Machine-learning estimates for materials that may not exist:

Q: What does ML-DFT-r2SCAN give for tetragonal TmAgS2 (space group I4_1md, tetragonal)?
A: The valence-band hole effective mass within the ab plane is 0.45 mₑ.